Si0.34375Ge0.65625/Si0.1875Ge0.8125 on GaAs(001) | ML-HSE06 + SOC (remark: this method failed a lab check) | CBM of Si0.1875Ge0.8125 relative to Si0.34375Ge0.65625 0.15 eV
In0.625Ga0.375As0.5625P0.4375/InP interface, (001) orientation, at the in-plane lattice constant of In0.375Ga0.625As | ML-HSE06 + SOC (remark: this method failed a lab check) | CBM of InP relative to In0.625Ga0.375As0.5625P0.4375 0.14 eV
Ge0.75Si0.25/Ge0.0625Si0.9375 interface, (001) orientation, at the in-plane lattice constant of Ge | ML-HSE06 + SOC (remark: this method failed a lab check) | CBM of Si0.9375Ge0.0625 relative to Si0.25Ge0.75 -0.65 eV
Si0.21875Ge0.75Sn0.03125/Si on Si0.0625Ge0.9375(110) | ML-HSE06 + SOC (remark: this method failed a lab check) | CBM of Si relative to Si0.21875Ge0.75Sn0.03125 -0.44 eV
Al0.4375Ga0.5625N/In0.25Al0.375Ga0.375N on GaN(0001) | ML-HSE06 + SOC (remark: this method failed a lab check) | CBM of In0.25Al0.375Ga0.375N relative to Al0.4375Ga0.5625N -0.78 eV
Al0.625Ga0.375P/GaAs0.3125P0.6875 on Al0.25Ga0.75As(001) | ML-HSE06 + SOC (remark: this method failed a lab check) | CBM of GaAs0.3125P0.6875 relative to Al0.625Ga0.375P 0.33 eV
AlP0.1875Sb0.8125/Al0.875Ga0.125Sb on GaSb(110) | ML-HSE06 + SOC (remark: this method failed a lab check) | CBM of Al0.875Ga0.125Sb relative to AlP0.1875Sb0.8125 0.13 eV
Si0.875Sn0.125/In0.875Al0.0625Ga0.0625P on GaAs(001) | ML-HSE06 + SOC (remark: this method failed a lab check) | CBM of In0.875Al0.0625Ga0.0625P relative to Si0.875Sn0.125 0.26 eV
GaSb0.5625P0.4375/Zn0.75Cd0.25S0.625Se0.375 interface, (001) orientation, at the in-plane lattice constant of GaAs | ML-HSE06 + SOC (remark: this method failed a lab check) | CBM of Zn0.75Cd0.25S0.625Se0.375 relative to GaP0.4375Sb0.5625 -0.35 eV
MgS0.4375Se0.5625/ZnS0.3125Se0.6875 on In0.3125Ga0.6875As(001) | ML-HSE06 + SOC (remark: this method failed a lab check) | CBM of ZnS0.3125Se0.6875 relative to MgS0.4375Se0.5625 -0.52 eV
GaSb/Mg0.5Zn0.5Te interface, (001) orientation, at the in-plane lattice constant of GaSb | ML-HSE06 + SOC (remark: this method failed a lab check) | CBM of Zn0.5Mg0.5Te relative to GaSb 0.69 eV
GaAs0.1875P0.25Sb0.5625/AlP0.125As0.875 interface, (001) orientation, at the in-plane lattice constant of AlP | ML-HSE06 + SOC (remark: this method failed a lab check) | CBM of AlAs0.875P0.125 relative to GaAs0.1875P0.25Sb0.5625 -0.24 eV